# Output of a DFT surrogate (not calculations)

BaY2Pd3 (#123) by ML-DFT-r2SCAN => B 67 GPa
NiTiSeO6 (#163) by ML-r²SCAN+U => B 149 GPa
Hf2In3B2 (P-6m2) by ML-DFT-r2SCAN => B 104 GPa
TaMnTcRh (F-43m) by ML-DFT-r2SCAN => B 232 GPa
Sr3Ag2 (#25) by ML-DFT-r2SCAN => B 23 GPa
V2MoAu9 (#160) by ML-DFT-r2SCAN => B 147 GPa
Sc2GaMg2 (Amm2) by ML-DFT-r2SCAN => B 58 GPa
RbBe2(BO3)Cl2 (#167) by ML-DFT-r2SCAN => B 23 GPa